Estimated by a model fitted to DFT

Calculations on a Fe_i interstitial next to an extra, interstitial Mn atom in diamond-cubic Ge with surrogate HSE06 yield a binding energy of the complex formed via Fe_i(0) + Mn_i(0) → Fe_i–Mn_i(0) of 0.52 eV.

With ML-estimated HSE06, we obtain for interstitial Cu next to interstitial Li in silicon (remark: shallow levels aren't counted) a E(+1/0) − E_VBM of 0.93 eV.

Calculations on a nearest-neighbor pair of In in place of one Zr atom and F on the O site in HfZrO4 in Pc (an ordered alloy) with ML-predicted HSE06 yield a neutral-state association energy of 5.02 eV.

Calculations on a nearest-neighbor pair of Li on the Zr site and an In_Zr substitution in monoclinic ZrO2 with surrogate HSE06 yield a charge-neutral pair binding energy of 1.03 eV.

Calculations on Sn on interstitial sites [+1] in CdTe in F-43m (zinc-blende) with ML-HSE06 yield a migration barrier of 0.7 eV.

Calculations on chlorine replacing a carbon atom paired with oxygen at a carbon site in 4H-SiC with surrogate HSE06 (remark: shallow levels aren't counted) yield a +5/+3 charge-state transition energy above the VBM of 0.49 eV.

With ML-HSE06, we obtain for the nearest-neighbour configuration of substitutional Lu on the Hf site and N occupying one O site in monoclinic HfO2 (remark: shallow levels aren't counted) a transition level below conduction band (+2/+1) of 4.16 eV.

With surrogate HSE06, we obtain for Be on the Ge site next to N in place of one O atom in rutile GeO2 in P42/mnm (remark: shallow levels aren't counted) a location of ε(-1/-2) above the valence band edge of 1.81 eV.

With ML-HSE06, we obtain for Nb on Ga's site next to S on P's site in zinc-blende GaP in F-43m a complex binding energy, Nb_Ga(-1) + S_P(+1) → Nb_Ga–S_P(0) of 0.84 eV.

Calculations on S substituting for N directly beside interstitial Cl in orthorhombic Si2N2O with estimated HSE06 yield a binding energy (positive if they attract) (S_N(+1) + Cl_i(0) → S_N–Cl_i(+1)) of 0.45 eV.

Calculations on substitutional Ca on the Ga sublattice next to interstitial Cl in wurtzite GaN with estimated HSE06 yield a binding energy of the complex formed via Ca_Ga(-1) + Cl_i(-1) → Ca_Ga–Cl_i(-2) of 0.24 eV.

With ML-HSE06, we obtain for Ba replacing an Al atom next to Hf on the Al site in alpha-Al2O3 in R-3c a pair binding energy for a Fermi level at the valence band's top of -0.08 eV.

With ML-estimated HSE06, we obtain for substitutional Li on the Ti site immediately neighbouring Mg occupying one Ti site in anatase TiO2 in I41/amd (remark: shallow levels aren't counted) a E(-2/-3) − E_VBM of 1.56 eV.

Calculations on mobile interstitial Re in the +1 charge state in BN (hexagonal) with ML-r2SCAN yield a migration energy of 0.57 eV.

Calculations on calcium at a tin site beside carbon on the tin site in rutile SnO2 with ML-predicted HSE06 yield a binding energy (positive if they attract) (C_Sn(0) + Ca_Sn(0) → C_Sn–Ca_Sn(0)) of 1.74 eV.

Calculations on a silicon atom occupying a carbon site paired with a F_i interstitial in diamond with surrogate HSE06 (remark: shallow levels aren't counted) yield a 0/-1 level, VBM-referenced of 0.77 eV.

With ML-predicted HSE06, we obtain for Cu on Mo's site next to Re on Mo's site in 2H-MoS2 (remark: shallow levels aren't counted) a transition level above valence band (-1/-2) of 0.96 eV.

With ML-estimated HSE06, we obtain for Ag on Si's site next to Be on Si's site in α-quartz SiO2 in P3221 (remark: shallow levels aren't counted) a transition level above valence band (-1/-2) of 3.26 eV.

With estimated HSE06, we obtain for a complex of Sc occupying one Si site and one Ca atom in place of a host Si atom at nearest-neighbour separation in beta-Si3N4 in P63/m (remark: shallow levels aren't counted) a location of ε(+1/0) above the valence band edge of 0.28 eV.

Calculations on a nearest-neighbor pair of substitutional P on the Se sublattice and Hf in place of one W atom in bulk 2H-WSe2 with surrogate HSE06 yield an energy lowering upon pairing, Hf_W(0) + P_Se(-1) → Hf_W–P_Se(-1) of 0.1 eV.

Calculations on C in interstitial configuration carrying total charge 0 in HfSiO4 (zircon-type) with estimated HSE06 yield an energy barrier for diffusion (excluding formation) of 1.66 eV.

With ML-predicted HSE06, we obtain for a gallium atom occupying an aluminum site paired with a niobium atom occupying an aluminum site in wurtzite AlN (remark: shallow levels aren't counted) a transition level for +2/+1 relative to the VBM of 3.01 eV.

Calculations on K substituting for Ga as a nearest neighbour of the Ge-on-In substitution in InGaZnO4 in P2/m (an ordered alloy) with ML-estimated HSE06 (remark: shallow levels aren't counted) yield a +2/+1 thermodynamic level (from VBM) of 0.19 eV.

With ML-HSE06, we obtain for a complex of a single F atom replacing O and one Mn atom in place of a host La atom at nearest-neighbour separation in hexagonal La2O3 (remark: shallow levels aren't counted) a position of the +2/+1 level above the VBM of 1.52 eV.

Calculations on a complex of substitutional arsenic on the oxygen sublattice and a potassium atom occupying a beryllium site in wurtzite BeO in P63mc with ML-HSE06 yield a binding energy for As_O(+1) + K_Be(-1) → As_O–K_Be(0) of 2.56 eV.

Calculations on Fe migration by the interstitial mechanism in Sc2O3 in Ia-3 (bixbyite, charge 0) with estimated r2SCAN yield a migration enthalpy of 0.93 eV.

Calculations on interstitial helium diffusion in AlAs in F-43m (zinc-blende, charge 0) with ML-estimated r2SCAN yield a rate-limiting migration barrier of 0.85 eV.

Calculations on the P_Si-C_i pair in ZrSiO4 in I41/amd with estimated HSE06 yield a binding energy (positive if they attract) (P_Si(+1) + C_i(-1) → P_Si–C_i(0)) of 1.05 eV.

Calculations on one F atom in an interstitial position immediately neighbouring As at a site normally held by In in zinc-blende InP with ML-HSE06 (remark: shallow levels aren't counted) yield an energy of the +1/0 transition above the valence band top of 1.02 eV.

Calculations on Cu on In's site next to Si on In's site in bixbyite In2O3 in Ia-3 with ML-estimated HSE06 (remark: shallow levels aren't counted) yield a transition level for +2/+1 relative to the VBM of 0.31 eV.

Calculations on a complex of an interstitial Ni atom and Si on the Zn sublattice at nearest-neighbour separation in wurtzite ZnO with ML-predicted HSE06 yield an equilibrium binding energy at the conduction band's bottom of -0.08 eV.

Calculations on a complex of a single Co interstitial and the S vacancy at nearest-neighbour separation in 2H-WS2 in P63/mmc with ML-HSE06 (remark: shallow levels aren't counted) yield a position of the +1/0 level above the VBM of 0.29 eV.